Throughout this document, values are a machine-learned model's estimates of what the named functional would produce, not calculations or measurements. Some random noise has been added.

The short answer is that the estimated HSE06 defect-pair binding energy (all species neutral, positive for attraction) for Hf at an interstitial site directly beside Co at an interstitial site in θ-Al2O3 is 2.11 eV.
The estimated HSE06 prediction for the neutral binding energy (referenced to the two isolated neutral defects, positive if pairing is favoured) of Be at a site normally held by Mo immediately neighbouring one Cu atom adsorbed on the sheet in monolayer MoSe2 is 2.7 eV.
When a complex of Se on the O sublattice and one Mo atom in an interstitial position at nearest-neighbour separation in monoclinic HfO2 is treated with estimated HSE06, the binding energy (neutral pair relative to its separate neutral parts, positive if bound) is 0.4 eV.
With the estimated HSE06 functional, the association energy (energy released on pairing, with all species neutral) for a complex of Cl at a site normally held by O and C on the Sn sublattice at nearest-neighbour separation in litharge-type SnO works out to 1.5 eV.
